CaAlB₃O₇ (No. 1), T = 300 K by ML-r²SCAN → isotopically pure lattice thermal conductivity 6.3 W/(m K)
NaAlSi₂As₄ (No. 82), temperature: 300 by ML-r²SCAN → mean lattice thermal conductivity with one isotope of each element at 300 K by the Boltzmann equation in r2SCAN 3.7 W/(m K)
Mg2SiO4 (P1), at 300 K by ML-r²SCAN → isotopically pure lattice thermal conductivity 6.1 W/(m K)
ZnW₄O₉ (No. 13) by ML-r²SCAN → mean lattice thermal conductivity with one isotope of each element at 300 K by the Boltzmann equation in r2SCAN 8.2 W/(m K)